Estimates for ideal, clean interfaces

Q: What does surrogate r2SCAN+rVV10 give for Pnma TiB(001) on Pm-3m ScPt(110)?
A: The work of separation is 3.3 J/m².

Task: estimate the surrogate r2SCAN+rVV10 result for CsCl-type PrMg(111) with a body-centered cubic Nb(111) overlayer.
Answer: work of separation 2.7 J/m²

Q: What does surrogate r2SCAN+rVV10 give for orthorhombic LaAsTe(001) with a trigonal Pr$_{2}$O$_{2}$Se(01$\bar{1}$1) overlayer?
A: The work of separation is 1 J/m².

Task: estimate the surrogate r2SCAN+rVV10 result for trigonal Tm$_{2}$O$_{2}$S(0001) with a cubic BaS(100) overlayer.
Answer: work of separation 0.5 J/m²